Neural-network predictions for materials that may not exist

FeMnSi2Ti [I-4m2, No. 119] by ML-DFT (r2SCAN) -> plasma frequency ωp 3.1 eV
B3Co2VZn2 [P4/mmm, No. 123] by ML-DFT (r2SCAN) -> plasma frequency ωp 3.2 eV
CsH4Pd2 [I4/mmm, No. 139] by ML-DFT (r2SCAN) -> plasma frequency ωp 4.1 eV
La4NiPt3 [Pmm2, No. 25] by ML-DFT (r2SCAN) -> plasma frequency ωp 4.7 eV
Ag3Ba3Zn [C2/m, No. 12] by ML-DFT (r2SCAN) -> plasma frequency ωp 2.3 eV
Gd2Ge2Sc [P4/mbm, No. 127] by ML-DFT (r2SCAN) -> plasma frequency ωp 2.2 eV
Ir7La3Mn6Mo5Si12 [P2/m, No. 10] by ML-DFT (r2SCAN) -> plasma frequency ωp 1.7 eV
GeInTe [P4/mmm, No. 123] by ML-DFT (r2SCAN) -> plasma frequency ωp 5.6 eV
AgLa2Ni3Sn4 [P-4m2, No. 115] by ML-DFT (r2SCAN) -> plasma frequency ωp 4.4 eV
Cr2RuTa3 [P4/mmm, No. 123] by ML-DFT (r2SCAN) -> plasma frequency ωp 4.7 eV
Cu8Ga3SiTa3V [Pm-3m, No. 221] by ML-r2SCAN, from the Fermi surface -> average plasma frequency ωp 3.5 eV
Dy6Zn23 [Pmma] by ML-DFT (r2SCAN) -> plasma frequency ωp 3.2 eV
Ba4Sr2Li3Pd3 [P3m1] by ML-DFT (r2SCAN) -> plasma frequency ωp 2.0 eV
CoV3 [Pm-3n, No. 223] by ML-DFT (r2SCAN) -> plasma frequency ωp 3.4 eV
AsNb6PV6W10 [C222, No. 21] by ML-DFT (r2SCAN) -> plasma frequency ωp 3.7 eV
Al4B8Co3Mo6Sc3 [R-3, No. 148] by ML-DFT (r2SCAN) -> plasma frequency ωp 2.0 eV
AuIrMgSn [P4/mmm, No. 123] by ML-DFT (r2SCAN) -> plasma frequency ωp 6.4 eV
CoIrMgTi [F-43m, No. 216] by ML-DFT (r2SCAN) -> plasma frequency ωp 2.8 eV
BaSn5 [Immm, No. 71] by ML-DFT (r2SCAN) -> plasma frequency ωp 5.5 eV
Sr2LaRh4Sb3 [P-4m2] by ML-DFT (r2SCAN) -> plasma frequency ωp 2.5 eV
Au10Ca2La3Sn [P4/mmm, No. 123] by ML-DFT (r2SCAN) -> plasma frequency ωp 4.1 eV
Ag2AsAu [Pmm2, No. 25] by ML-r2SCAN, from the Fermi surface -> average plasma frequency ωp 5.5 eV
Ca5Ge31Ta3 [Cm, No. 8] by ML-DFT (r2SCAN) -> plasma frequency ωp 2.1 eV
AsFe3 [Pm-3n, No. 223] by ML-DFT (r2SCAN) -> plasma frequency ωp 4.2 eV
W2BeRh9 [P4/mmm] by ML-DFT (r2SCAN) -> plasma frequency ωp 5.0 eV
Zr6AlGaRu8 [P1] by ML-DFT (r2SCAN) -> plasma frequency ωp 3.1 eV
GeI2Sb6 [P-3m1, No. 164] by ML-r2SCAN+rVV10, from the Fermi surface -> average plasma frequency ωp 0.9 eV
Mg10Fe4Sn3Ir [C2/c] by ML-DFT (r2SCAN) -> plasma frequency ωp 2.2 eV
Lu6AuSe5 [C2/m] by ML-r2SCAN+rVV10 -> plasma frequency ωp 2.7 eV
Ge2RuSrZn [I-43m, No. 217] by ML-DFT (r2SCAN) -> plasma frequency ωp 3.3 eV
AuTa2Zn [P4mm, No. 99] by ML-DFT (r2SCAN) -> plasma frequency ωp 5.2 eV
AsMg [P-1, No. 2] by ML-DFT (r2SCAN) -> plasma frequency ωp 1.1 eV